Crystal, Method, Remark, Predicted Tauc gap [eV]
amorphous Si14Se86, ML-r2SCAN with HSE06's shift, a learned potential made the glass; this method failed a lab check, 1.63
amorphous Si0.7B0.25Al0.05O1.003N0.564, ML-r2SCAN with HSE06's shift, a learned potential made the glass; this method failed a lab check, 5.40